Surrogate-model predictions for known or invented materials.

In3Ni2Y2 (space group C2/m, No. 12), (20-1) slab by ML-r2SCAN meta-GGA => energy of adsorption of OOH (r²SCAN meta-GGA) 1.69 eV